Machine-learning estimates, not calculations

{"formula": "zinc-blende CdTe", "sg": "F-43m", "case": "first-neighbour pair formed by the Sn-on-Cd substitution and Ba on the Cd sublattice", "xc": "surrogate HSE06", "remark": "shallow levels aren't counted", "ε(+2/0) above the valence band maximum [eV]": 0.91}
{"formula": "θ-Al2O3", "case": "substitutional Br on the O sublattice diffusing with a O vacancy in charge state +3", "xc": "ML-predicted r2SCAN", "activation energy for migration [eV]": 2.41}
{"formula": "C", "sg": "Fd-3m", "case": "complex of Sn at a C site and Ti in place of one C atom", "xc": "ML-predicted HSE06", "remark": "shallow levels aren't counted", "transition level above valence band (+2/+1) [eV]": 0.29}
{"formula": "α-quartz SiO2", "case": "single O interstitial and Te on the O sublattice side by side", "xc": "surrogate HSE06", "binding energy (positive if they attract) (Fermi level at mid-gap) [eV]": 2.91}
{"formula": "monoclinic HfO2", "sg": "P21/c", "case": "Cu_Hf-Li_i pair", "xc": "surrogate HSE06", "charge-conserving binding energy for Cu_Hf(+1) + Li_i(+1) → Cu_Hf–Li_i(+2) [eV]": 0.47}
{"formula": "zinc-blende InP", "sg": "F-43m", "case": "extra, interstitial Li atom beside O on the P site", "xc": "ML-HSE06", "remark": "shallow levels aren't counted", "transition level above valence band (+1/0) [eV]": 0.97}
{"formula": "4H-SiC", "sg": "P63mc", "case": "first-neighbour pair formed by the V_C defect and Sb on the C sublattice", "xc": "ML-HSE06", "binding energy for all-neutral constituents [eV]": 2.86}
{"formula": "diamond cubic Si", "sg": "Fd-3m", "case": "Mg_Si-Cr_i complex", "xc": "estimated HSE06", "association energy for Mg_Si(-2) + Cr_i(+1) → Mg_Si–Cr_i(-1) [eV]": 1.28}